(010) monoclinic Nd2CoAsO6 surface (P2_1/c, monoclinic), from the bulk band edges by ML-r2SCAN+U (remark: 4f levels left out) → ionization potential (IP) 5.79 eV
a-Te0.46Ga0.27Si0.14Sn0.13 by ML-r2SCAN with HSE06's shift (remark: a learned potential made the glass; this method failed a lab check) → predicted Tauc gap energy ET 0.84 eV
amorphous SiO2–HfO2 dielectric stack incorporating a layer of Ba–Ra–O with cation fractions of 50% Ba and 50% Ra by ML-r²SCAN (remark: a learned potential made the glass; this method failed a lab check; the HfO2 is largely crystalline) → threshold-voltage change (ΔVTH) -1.271 V
MgTiF6 (R-3), (0001) surface by ML-r²SCAN → ionization potential (IP) 10.26 eV
cubic Zr3GeO8 (P-43m, cubic) by ML-r²SCAN → valence-band hole effective mass 3.7 m0
(01-18) rhombohedral Zr5C3As2 surface (R-3m, rhombohedral) by ML-r²SCAN → E_surf 1.75 J m⁻²
triclinic AgZn3AlTeS4 (P1, triclinic) by ML-r²SCAN → modulus of elasticity in shear 26.9 GPa
AgPd2Ge2 (I4/mmm), (103) surface by ML-r²SCAN → work function 4.58 eV
rhombohedral YCdAsO (R-3m, rhombohedral) by ML-HSE06 → formation energy per atom -1.84 eV per atom
monolayer InSe on Rh(100) by ML-r2SCAN+rVV10 with HSE06 band edges (remark: this method failed a lab check) → ΦBn 0.70 eV
ZnGaAsS (R3m) by ML-r²SCAN → κL (avg., isotopically pure, 300 K, r2SCAN-BTE) 21.1 W/m-K
monoclinic CsScAs2O7 (P2_1/c, monoclinic) by ML-r²SCAN → valence-band hole effective mass 9.3 m0
amorphous Si76Na18Fe6 oxide by ML-r2SCAN with HSE06's shift (remark: a learned potential made the glass; this method failed a lab check) → predicted Tauc gap energy ET 5.24 eV
(30-2) monoclinic Mg8RuZn2 surface (C2/m, monoclinic) by ML-r²SCAN → E_surf 0.87 J m⁻²
orthorhombic Fe6Co3MoIr6 (Cmmm, orthorhombic) by ML-r²SCAN → incompressibility 240 GPa
tetragonal ordered In0.25Ga0.75N (P-4m2, tetragonal) by ML-HSE06 → predicted electronic band gap 1.98 eV
HoCoO3 (Pnma) by ML-r2SCAN+U → valence-band hole effective mass 6.2 m0
Au3Sn2Sb (P2) by ML-r2SCAN+rVV10 → predicted electronic band gap 0.00 eV
trigonal SrY2B18 (P312, trigonal) by ML-r²SCAN → incompressibility 169 GPa
(131) monoclinic Mg5Ni5Pt2O12 surface (C2/m, monoclinic) by ML-r²SCAN → ionization potential (IP) 3.89 eV
trigonal Li6O2(O2) (P3_112, trigonal) by ML-r²SCAN → predicted electronic band gap 3.83 eV
orthorhombic Hf2Mg3NiPb3O12 (Pmn2_1, orthorhombic) by ML-r2SCAN+U → valence-band hole effective mass 1.99 m0
InI(111)/OsAs2(010) heterojunction by ML-r2SCAN+rVV10 with HSE06 band edges → Ev(film) - Ev(substrate) 0.49 eV
a-BiAlOx (Bi:Al = 53:47) by ML-r2SCAN+rVV10 (remark: a learned potential made the glass) → dens. 6.61 g/cm3
Ir2S (Pmma), (610) surface by an ML model of the study of adsorption in HSE06+D4 (starting from r2SCAN's structures) → ΔE_ads(CO) at the HSE06-D4 level -2.29 eV
P312 SrGeTeO6(11-20) on Fm-3m HoN(100) by ML-r2SCAN+rVV10 (remark: this method failed a lab check) → work of separation 1.73 J m⁻²
a-Mg0.54Si0.23Ta0.14La0.09Ox by ML-HSE06 (remark: a learned potential made the glass) → predicted band gap including tail states 5.29 eV
amorphous SiO2–HfO2 dielectric stack incorporating a layer of Al–Pr–O with cation fractions of 75% Al and 25% Pr by ML-r²SCAN (remark: a learned potential made the glass; this method failed a lab check; the HfO2 is largely crystalline) → threshold-voltage change (ΔVTH) -0.139 V
a-Si0.93Ca0.07Ox by ML-r2SCAN+rVV10 (remark: a learned potential made the glass) → E-modulus 68 GPa
a-Se0.86S0.1Si0.04 by ML-r²SCAN (remark: a learned potential made the glass) → low-frequency dielectric constant 7.42
LaBO3 (P21/m), I on O's site by ML-r2SCAN with HSE06 band edges (remark: further charges may be stable) → (+/0) level relative to the valence band maximum 4.31 eV
tetragonal HfCo2P2 (I4/mmm, tetragonal) by ML-r²SCAN (remark: without LO-TO splitting) → highest optical phonon frequency at Γ 461 1/cm